Surrogate-model predictions

[surrogate r2SCAN+rVV10] P213 CoSi(111) on R-3m RbLaO2(0001) (remark: this method failed a lab check: work of separation): ideal work of separation = 0.65 J/m²
[surrogate r2SCAN+rVV10] ZrGe(110)/ZrSi2(021): ideal work of separation = 2.42 J/m²
[surrogate r2SCAN+rVV10] ZrS(001)/orthorhombic BiVO4(010) (remark: this method failed a lab check: work of separation): ideal work of separation = 1.44 J/m²
[surrogate r2SCAN+rVV10] hexagonal NbN(10-10)/cubic CdSe(110) (remark: this method failed a lab check: work of separation): ideal work of separation = 0.58 J/m²
[surrogate r2SCAN+rVV10] CoSi(110)/AuI(001) (remark: this method failed a lab check: work of separation): ideal work of separation = 0.4 J/m²
[surrogate r2SCAN+rVV10] InP(110)/AlGaAs2(001) [zincblende (100)]: ideal work of separation = 0.76 J/m²
[surrogate r2SCAN+rVV10] Au(111)/SrGd2O4(001) (remark: this method failed a lab check: work of separation): ideal work of separation = 0.93 J/m²
[surrogate r2SCAN+rVV10] Ta(110)/TiAl-ended Ti3AlC(001) stack (remark: this method has passed no lab check, and failed one on pairs that react): ideal work of separation = 3.58 J/m²
[surrogate r2SCAN+rVV10] HfTe5(010)/Ba2ZnN2(101) (remark: this method failed a lab check: work of separation): ideal work of separation = 0.55 J/m²
[surrogate r2SCAN+rVV10] Nb3Al2C(100)/TiSi2(010) [Cmcm]: ideal work of separation = 3.95 J/m²
[surrogate r2SCAN+rVV10] Nb6C5(110)/Cr3C(010): ideal work of separation = 5.93 J/m²
[surrogate r2SCAN+rVV10] Sc2C(0001)/Bi4Se3(0001): ideal work of separation = 2.6 J/m²
[surrogate r2SCAN+rVV10] WP2(021)/In(001): ideal work of separation = 1.33 J/m²
[surrogate r2SCAN+rVV10] I4/mcm CuAl2(211) on P63/mmc Co(0001): ideal work of separation = 3.69 J/m²
[surrogate r2SCAN+rVV10] Au(100)/FeRh(100): ideal work of separation = 4.63 J/m²
[surrogate r2SCAN+rVV10] Im-3m Mo(110) on P-3m1 Tm2O2S(0001) (remark: this method failed a lab check: work of separation): ideal work of separation = 2.21 J/m²
[surrogate r2SCAN+rVV10] CuAl(11-2)/V3Sn(110): ideal work of separation = 4.44 J/m²
[surrogate r2SCAN+rVV10] ScGe(001)/ZrNi3(10-11): ideal work of separation = 3.57 J/m²
[surrogate r2SCAN+rVV10] FePt(100)/VFeSb(100) (remark: this method failed a lab check: work of separation): ideal work of separation = 3.43 J/m²
[surrogate r2SCAN+rVV10] MoSi2(001)/Ba2PCl(10-14) (remark: this method failed a lab check: work of separation): ideal work of separation = 1.23 J/m²
[surrogate r2SCAN+rVV10] Nb2O5(001)/BaBr2(101): ideal work of separation = 0.61 J/m²
[surrogate r2SCAN+rVV10] Ni3Ge(100)/CaWO4(001) (remark: this method failed a lab check: work of separation): ideal work of separation = 1.41 J/m²
[surrogate r2SCAN+rVV10] Pt(111)/Ar(110) (remark: this method failed a lab check: work of separation): ideal work of separation = 0.23 J/m²
[surrogate r2SCAN+rVV10] NdTe(100)/NaYS2(10-14) (remark: this method failed a lab check: work of separation): ideal work of separation = 0.49 J/m²